## La<sub>2</sub>Au<sub>7</sub>Al<sub>3</sub> [P2/m], (001) facet
ML-r²SCAN results
work function: 4.25 eV